# Properties predicted by machine learning for possibly hypothetical materials (not calculations)

ML-HSE run on KNp2AgSe4 (space group Cmcm) finished: electronic dielectric constant = 6.68
ML-r2SCAN+rVV10 run on hexagonal Ba3Sr6Ru2C (space group P63/mmc, no. 194), neutral vacant barium site (VBa), Ba-rich finished: E_f = 1.14 eV